Estimates, from a fitted model

# ML-estimated bandgap [eV]; ML-estimated melting temperature T_m [K]; ML-estimated shear modulus [GPa]
Mn5Ga6Sb4Se20: 1.66, 1048, 16.5
BAsS2O: 3.00, 632, 10.3
SrNb₂P₂O₁₁: 3.46, 1533, 48.9
Sr₀.₉₈Ba₀.₀₂Cu₂O₂: 3.33, 1543, 28.1
Na₀.₆K₀.₄AsSe₂: 1.92, 688, 9.9
Sr0.3Ca0.7FeSe3: 0.74, 1123, 18.6
BaCu₂GeSe₃.₈₄O₀.₁₆: 1.88, 1129, 22.9
CsMnInSe₃: 2.11, 1114, 10.4
Cu3NbS3.1Se0.9: 2.41, 1378, 26.7
SeI₂O₆: 3.21, 592, 15.8
Ba0.999Nd0.001SnO3: 3.11, 2121, 102
HMnPO4: 5.78, 1083, 37.1
Ba₄Si₃S₉Cl₂: 3.81, 1346, 15.8
Mo₁.₉₈W₀.₀₂O₃: 1.58, 1893, 80
Ta₂Ni₃O₈: 3.32, 2060, 82
Fe₂H₃S₃Cl (#62): 2.51, 831, 16.0